Estimates, from a fitted model

For each compound: ML-estimated fundamental band gap [eV]; ML-estimated point of fusion [K]; ML-estimated shear modulus [GPa]; ML-estimated dielectric constant ε_∞
Cd0.97Be0.03O, 2.53 1561 43.9 5.1
O0.47Se0.53, 2.82 480 9.7 4.59
Bi0.37Sb1.63Te3, 0.18 858 19.3 45.6
In4SnSe7, 1.76 1062 14.7 7.8
Nd(CuS)3, 1.72 1423 34.1 8.6
ordered AlAs0.8P0.2, 2.14 1991 44.0 7.9
Mn0.7Zn0.3GeN2, 2.64 1639 76 5.3
Sr0.999Ca0.001ClI, 5.84 973 13.7 3.60
Ba1.9Sr0.1YAlTe5, 1.46 1444 17.2 6.8
NaCaGdWO6 (space group P21, monoclinic), 3.74 1863 59 4.18
SrAgC3N3O3, 4.06 749 13.7 3.01
RbNi0.05I0.95, 4.24 859 5.2 2.62
Ca5Ta3O12F, 5.26 2041 53 3.47
K9Ga3MoAs8, 0.98 1007 10.4 6.6
W0.8Ge0.2S2 (space group R3m, rhombohedral), 1.64 1570 38.8 10.8
CuOScSe, 2.07 1644 36.5 7.9
Nb2Sb2PbO9, 2.93 1261 47.7 6.2
Ge0.198Sn0.792In0.02Ga0.02Te, 0.39 810 16.8 33.5
Tb0.1Bi0.9VO4, 2.64 1249 35.8 5.4
LiYSe2 (space group R-3m), 2.87 1679 26.4 5.7
Na5GdMo3.9W0.1O16, 3.46 1161 24.9 3.25
Nb2NiS6 (space group P42/mnm, tetragonal), 0.51 1397 30.2 18.9
EuAg2SiS4, 2.27 1258 19.2 5.9
Ir0.6566Sr0.0134S2, 1.67 1436 79 12.0